Formula & Space group & Functional & Result \\
\hline
Y2SiGeBi2Ru5O20 & P21 & ML-r2SCAN shifted to the HSE06 gap & refractive index at 589 nm (along c) 2.97 \\
La14Hf5Ni28Sn2P21Au7 & I4/mmm & ML-r2SCAN & Debye temperature 329 K \\